Calculated results with some random noise added

formula & symmetry & case & method & remark & result \\
\hline
HfZrO4 & Pc & complex of Sr on the Hf site and a H_i interstitial, an ordered alloy & approximate HSE06 & - & -1/-3 thermodynamic level below the CBM 1.22 eV \\
rutile SnO2 & P42/mnm & complex of F replacing an O atom and a missing Sn atom & approximate HSE06 & F_O–v_Sn(+2) can rearrange into a lower defect; the host may rearrange around F_O–v_Sn(+2); a lower state of F_O–v_Sn(+2) may be missing; the host may rearrange around F_O–v_Sn(+1); F_O–v_Sn can rearrange into a lower defect & position of the +2/+1 level above the VBM 1.05 eV \\
c-In2O3 & - & Zn substituting for In paired with a F interstitial & approximate HSE06 & Zn_In–F_i(+1) can rearrange into a lower defect; Zn_In–F_i(0) can rearrange into a lower defect; the host may rearrange around Zn_In–F_i(0); Zn_In–F_i can rearrange into a lower defect & depth of the +1/0 level below the CBM 2.43 eV \\
zinc-blende CdTe & F-43m & nearest-neighbour pair of a vacancy left by a missing Te atom and H at an interstitial site & approximate HSE06 & - & pair binding energy (v_Te(0) + H_i(-1) → v_Te–H_i(-1)) 1.96 eV \\
wurtzite GaN & - & Mg in place of one Ga atom next to Mg substituting for Ga & approximate HSE06 & - & binding energy of the neutral pair 0.21 eV \\
h-BN & P63/mmc & 1NN complex of the B-on-N substitution with the N monovacancy & approximate HSE06 & B_N–v_N(-1) has rearranged away from the named sites & fixed-charge binding energy (q = -1) 1.75 eV \\
zircon, ZrSiO4 & - & one P atom in place of a host Si atom and the Zr monovacancy side by side & approximate HSE06 & the host may rearrange around P_Si–v_Zr(+1); P_Si–v_Zr can rearrange into a lower defect; the host may rearrange around v_Zr(0) & fixed-charge binding energy for P_Si(+1) + v_Zr(0) → P_Si–v_Zr(+1) 0.9 eV \\
monoclinic HfO2 & - & nearest-neighbour configuration of Ti on the Hf sublattice and Si occupying one Hf site & approximate HSE06 & - & ε(+1/0) referenced to the valence band edge 0.64 eV \\
quartz (SiO2) & P3221 & nearest-neighbor pair of a V_Si vacancy and substitutional zirconium on the silicon sublattice & approximate HSE06 & Zr_Si–v_Si can rearrange into a lower defect & complex binding energy for total charge 0 2.81 eV \\
α-Al2O3 & - & complex of an Y atom occupying an Al site and a H_i interstitial & approximate HSE06 & - & binding energy (positive if they attract) (Fermi level at the conduction band's bottom) 0.81 eV \\
2H-AlN & - & Li_Al substitution beside Li in place of one Al atom & approximate HSE06 & Li_Al–Li_Al can rearrange into a lower defect & binding energy for Li_Al(-1) + Li_Al(-1) → Li_Al–Li_Al(-2) -0.46 eV \\
silicon & - & As_Si–V_Si complex with charge -1, unpaired electrons: 2 & approximate HSE06 & If the spin changes on the way, to 0 unpaired electrons, the barrier in r2SCAN could be as low as 1.15 eV; If the spin changes on the way, to 0 unpaired electrons, the barrier in HSE06 could be as low as 1.19 eV & migration energy (in all three dimensions) 1.62 eV \\
germanium & - & -1 state of the interstitial N atom & approximate r2SCAN & At the lowest form or the saddle a carrier is only weakly bound, and spreads over much of the supercell & migration energy (in all three dimensions) 0.81 eV \\
monoclinic ZrO2 & - & S_O bound to a nearest-neighbour O vacancy carrying total charge +2 & approximate HSE06 & - & long-range migration barrier (within the (1 0 0) plane) 2.31 eV \\
beta-Ga2O3 & C2/m & nearest-neighbor pair of Zn substituting for Ga and substitutional Si on the Ga sublattice & approximate HSE06 & - & binding energy (positive if they attract) (Fermi level at the host's own trapped hole's level) -0.18 eV \\
4H-SiC & - & B_Si-Ge_Si complex & approximate HSE06 & - & binding energy of the pair in charge state -1 -0.12 eV \\
La2O3 & - & Ta atom at an interstitial site [+5], hexagonal & approximate HSE06 & - & activation energy for migration (within the (0 0 1) plane) 2.02 eV \\
wurtzite ZnO & - & Si_Zn-V_O pair & approximate HSE06 & - & binding energy, neutral complex from neutral partners -1.37 eV \\
zinc-blende InP & - & empty In lattice site with substitutional Se on the P site as its nearest neighbour & approximate HSE06 & Se_P–v_In can rearrange into a lower defect; v_In can rearrange into a lower defect & binding energy when E_F lies at mid-gap 1.4 eV \\
zinc-blende GaAs & F-43m & Zn substituting for Ga paired with a Li_i interstitial & approximate HSE06 & - & pair binding energy (Zn_Ga(-1) + Li_i(+1) → Zn_Ga–Li_i(0)) 0.08 eV \\
BeO & P63mc & platinum migration by the interstitial mechanism, wurtzite, charge 0 & approximate r2SCAN & - & rate-limiting migration barrier (within the (0 0 1) plane) 1.57 eV \\
rhombohedral LaAlO3 & R-3c & interstitial H beside N substituting for O & approximate HSE06 & - & transition level above valence band (0/-2) 4.79 eV \\
bulk 2H-MoS2 & - & Ta_Mo substitution beside a Cl_S substitution & approximate HSE06 & - & binding energy (positive if they attract) (Cl_S(0) + Ta_Mo(-1) → Cl_S–Ta_Mo(-1)) -0.12 eV \\